Machine-learning estimates, not calculations

At the ML-r²SCAN+rVV10 level, cubic Ge(100) covered by cubic ZrN(100) (remark: this method failed a lab check: work of separation) shows a work of separation (WoS) of 1.68 J/m^2.
At the ML-r²SCAN+rVV10 level, orthorhombic Ca3VN3(001) covered by cubic Ca(110) (remark: this method failed a lab check: work of separation) shows a work of separation (WoS) of 1.15 J/m^2.
According to ML-r²SCAN+rVV10, rhombohedral CdCN2(11-20) covered by L12 NbRh3(100) (remark: this method failed a lab check: work of separation) has a work of separation (WoS) of 2.02 J/m^2.
According to ML-r²SCAN+rVV10, rosiaite-type PbSb2O6(10-11) covered by orthorhombic Ru2Si(010) (remark: this method failed a lab check: work of separation) has a work of separation (WoS) of 1.84 J/m^2.
According to ML-r²SCAN+rVV10, tetragonal TaAs(103) covered by 1T-PtTe2(0001) has a work of separation (WoS) of 0.61 J/m^2.
According to ML-r²SCAN+rVV10, Ag(001) on SnO2-ended BaSnO3(001) (cubic perovskite structure) (remark: this method failed a lab check: a work of adhesion's change between two substrates) has an interfacial cleavage energy of 1.28 J/m^2.
At the ML-r²SCAN+rVV10 level, rhombohedral Ga2O3(01-12) covered by Ruddlesden-Popper Ca3Ti2O7(110) shows a work of separation (WoS) of 1.86 J/m^2.
According to ML-r²SCAN+rVV10, rock-salt NaH(100) covered by cubic MgSe(100) has a work of separation (WoS) of 0.37 J/m^2.
According to ML-r²SCAN+rVV10, hexagonal Be(10-11) covered by hexagonal Ti2AlC(0001) has a work of separation (WoS) of 4.18 J/m^2.
At the ML-r²SCAN+rVV10 level, fcc Au(110) covered by hexagonal Zr(10-11) shows a work of separation (WoS) of 4.03 J/m^2.
At the ML-r²SCAN+rVV10 level, orthorhombic ZrGeTe4(010) covered by monoclinic LaNbO4(010) shows a work of separation (WoS) of 0.29 J/m^2.
At the ML-r²SCAN+rVV10 level, P-6m2 WN(10-12) on I41/a CaWO4(001) (remark: this method failed a lab check: work of separation) shows a work of separation (WoS) of 1.66 J/m^2.